Q: What does ML-r²SCAN with HSE06 band edges give for a vacancy on the Ag sublattice in CsBa2Sc2AgSe3S3 in R3m (growth conditions giving the lowest defect formation energy) (remark: further charges may be stable)?
A: The defect formation energy at mid-gap is -0.19 eV.

Q: What does ML-r²SCAN+rVV10 give for Bi24FeP7Se48 in Cm?
A: The predicted band gap is 0.62 eV.

Task: estimate the ML-RPBE result for the (110) BaFeGa3 surface in Pm-3m.
Answer: Ead of H using RPBE -0.36 eV

Task: estimate the ML-HSE06 result for a-Si0.39Al0.34Ta0.27O1.108N0.571 (remark: a learned potential made the glass).
Answer: predicted band gap including tail states 3.58 eV

Task: estimate the ML-r²SCAN+rVV10 with HSE06 band edges result for Pnma TiSi(210) on P-4m2 Ga2AsP(100) [zincblende (110)], fit 3 (remark: this method failed a lab check).
Answer: ΦBn 0.95 eV

Q: What does ML-HSE06 give for BeAl8Zn3WO19 in I-42d?
A: The predicted band gap is 4.84 eV.

Q: What does ML-r²SCAN+D3 give for a-Ga2Ge23As66Se9 (remark: a learned potential made the glass)?
A: The predicted band gap excluding tail states is 1.31 eV.

Q: What does ML-r²SCAN+rVV10 give for the (01-18) K4MgBi2 surface in R-3m?
A: The surface energy is 0.26 J/m².